Sn8Br7ClF8 (P4/nmm) was studied in ML-r2SCAN, where its effective mass of electrons equals 0.56 m_0. Within ML-r²SCAN+rVV10, Cs$_2$Ga$_2$P$_2$O (C2/m) is found to have an effective mass of electrons of 0.38 m_0. Co$_3$PF$_5$ (Cm) was studied in ML-r²SCAN+U, where its effective mass of electrons equals 10.2 m_0. CsBaAsS$_4$ (P2$_1$/m) was studied in ML-r²SCAN+rVV10, where its effective mass of electrons equals 0.85 m_0. ZrO(SeO3) (Pnma) was studied in ML-r2SCAN, where its effective mass of electrons equals 2.02 m_0. KLa$_3$Co$_4$H$_{24}$ (P2$_1$2$_1$2$_1$) was studied in ML-r2SCAN, where its effective mass of electrons equals 5.1 m_0. C$_{10}$H$_{11}$N$_3$O$_2$ (P$\bar{1}$) was studied in ML-r²SCAN+rVV10, where its effective mass of electrons equals 6.2 m_0. Ac$_2$SnBr$_2$ (P$\bar{3}$m1) was studied in ML-r²SCAN+rVV10, where its effective mass of electrons equals 0.36 m_0. P$_9$H$_7$N$_5$ (P$\bar{1}$) was studied in ML-r²SCAN+rVV10, where its effective mass of electrons equals 2.14 m_0. Within ML-r2SCAN, Na4As4O12·4H2O (P-1) is found to have an effective mass of electrons of 0.54 m_0. BaSn4S5 (P2/c) was studied in ML-r²SCAN+rVV10, where its effective mass of electrons equals 0.39 m_0. Within ML-r²SCAN+rVV10, P$_{10}$H$_4$F$_6$N$_2$ (C2/c) is found to have an effective mass of electrons of 1.66 m_0. RbVO(AsO$_4$) (P2$_1$2$_1$2$_1$) was studied in ML-r²SCAN+U, where its effective mass of electrons equals 12.3 m_0. Tl$_3$LaS$_3$ (P2$_1$/m) was studied in ML-r²SCAN+rVV10, where its effective mass of electrons equals 0.53 m_0. TaOF3 (P-1) was studied in ML-r²SCAN+rVV10, where its effective mass of electrons equals 3.6 m_0. Within ML-r2SCAN, Sr2YF7 (I-42m) is found to have an effective mass of electrons of 0.61 m_0. K$_{11}$Tl$_7$InSnCl$_{35}$ (R$\bar{3}$) was studied in ML-r²SCAN+rVV10, where its effective mass of electrons equals 1.19 m_0. La$_2$ZrN$_2$S$_2$ (P2) was studied in ML-r²SCAN, without spin-orbit coupling, over all directions, where its effective mass of electrons equals 0.71 m_0. Within ML-r2SCAN, NdOCl (P4/nmm) is found to have an effective mass of electrons of 0.64 m_0. CuP$_{15}$ (P$\bar{1}$) was studied in ML-r²SCAN+rVV10, where its effective mass of electrons equals 0.85 m_0. Within ML-r2SCAN, Ca$_6$Al$_5$Fe$_3$I$_6$O$_{33}$ (Cc) is found to have an effective mass of electrons of 16.5 m_0. Within ML-r²SCAN+rVV10, SrCaHgAs2 (Cmc21) is found to have an effective mass of electrons of 0.118 m_0. Within ML-r²SCAN+rVV10, Ca$_3$SiHg$_3$O$_8$ (Pm) is found to have an effective mass of electrons of 0.62 m_0. RaAlSi5O2P7 (P1) was studied in ML-r2SCAN, where its effective mass of electrons equals 0.44 m_0.